Surrogate-model predictions for known or invented materials (not calculations).

Sr3La4Si2Te2Cl2O10 (space group Pbcm) (T = 300 K) was studied in ML-DFT (r2SCAN), where its κ-weighted median phonon relaxation time equals 7.5 ps.

BaPaTaO6 (space group P-31c) (at 300 K) was studied in ML-DFT (r2SCAN), where its κ-weighted median phonon relaxation time equals 7.8 ps.

Within ML-DFT (r2SCAN), Ba2La2ZnMo2O12 (space group R-3) (T = 300 K) is found to have a κ-weighted median phonon relaxation time of 6.4 ps.

Within ML-r2SCAN+rVV10, Ca2Zn4Te3Se2S (space group Cm) (T = 300 K) is found to have a κ-weighted median phonon relaxation time of 11.3 ps.

ScAl3Se4 (space group P63mc) (T = 300 K) was studied in ML-r2SCAN+rVV10, where its κ-weighted median phonon relaxation time equals 22.9 ps.

Within ML-DFT (r2SCAN), Ca3(BO3)As (space group P63/mmc) (T = 300 K) is found to have a κ-weighted median phonon relaxation time of 5.0 ps.

GeNbOBr5 (space group Cm) (T = 300 K) was studied in ML-DFT (r2SCAN), where its κ-weighted median phonon relaxation time equals 3.59 ps.

Sr3Li4ZrGe2Se11 (space group P-1) (at 300 K) was studied in ML-DFT (r2SCAN), where its κ-weighted median phonon relaxation time equals 7.2 ps.